Calculated results with some random noise added

Crystal  Space group  System  Method  Remark  Result
4H-SiC  -  B on C's site next to interstitial C  approximate HSE06  B_C–C_i(+3) has rearranged away from the named sites  association energy for B_C(+1) + C_i(+2) → B_C–C_i(+3) 5.24 eV
θ-Al2O3  C2/m  vacancy of Al next to a vacancy of O  approximate HSE06  -  stabilization energy of the pair in v_Al(0) + v_O(+2) → v_Al–v_O(+2) 1.46 eV
wurtzite GaN  -  C on Ga's site next to a vacancy of Ga  approximate HSE06  -  binding energy (positive if they attract) (C_Ga(+1) + v_Ga(0) → C_Ga–v_Ga(+1)) 1.54 eV
polar orthorhombic HfO2  -  nearest-neighbor pair of a Sr_Hf substitution and carbon substituting for oxygen  approximate HSE06  -  charge-conserving binding energy for C_O(+2) + Sr_Hf(-2) → C_O–Sr_Hf(0) 1.49 eV
β-Ga2O3  -  complex of indium on the gallium site and an extra, interstitial oxygen atom  approximate HSE06  -  binding energy (attraction positive) for In_Ga(0) + O_i(0) → In_Ga–O_i(0) -0.37 eV